Machine-learning estimates for real and hypothetical materials (not calculations)

orthorhombic lithium tungsten oxide (Li₂WO₄) [Pnma, No. 62], (1 0 1) slab / ML-r²SCAN+rVV10 / E_surf 0.52 J/m²